Estimated by a model fitted to DFT

| formula | symmetry | case | functional | remark | result |
|---|---|---|---|---|---|
| Si-I | - | complex of a substitutional Sr atom and a substitutional B atom | surrogate HSE06 | shallow levels aren't counted | transition level above valence band (+1/0) 0.39 eV |
| rhombohedral LaAlO3 | R-3c | Hf on Al's site next to Ta on Al's site | estimated HSE06 | - | binding energy (positive if they attract) (Hf_Al(+1) + Ta_Al(0) + e⁻ → Hf_Al–Ta_Al(0)) 0.38 eV |
| β-Si3N4 | P63/m | B on Si's site next to C on N's site | surrogate HSE06 | shallow levels aren't counted | transition level below conduction band (+1/0) 5.06 eV |
| 4H-SiC | - | complex of an interstitial Cr atom and As replacing Si | surrogate HSE06 | - | binding energy (positive if they attract) (As_Si(+1) + Cr_i(+1) → As_Si–Cr_i(+2)) -0.43 eV |
| cubic diamond (C) | - | complex of an interstitial N atom and a substitutional Ge atom | ML-HSE06 | - | binding energy (positive if they attract) (Ge_C(0) + N_i(0) → Ge_C–N_i(0)) 0.1 eV |
| cubic InP | F-43m, cubic | complex of Ti replacing In and Ca replacing In | ML-predicted HSE06 | shallow levels aren't counted | transition level above valence band (0/-1) 1.35 eV |
| cubic ZnTe | F-43m, cubic | complex of an interstitial K atom and Re replacing Zn | ML-HSE06 | - | binding energy (positive if they attract) (between neutral defects) 1 eV |
| romarchite (SnO) | - | complex of Ta replacing Sn and C replacing O | ML-HSE06 | shallow levels aren't counted | transition level above valence band (+2/+1) 0.01 eV |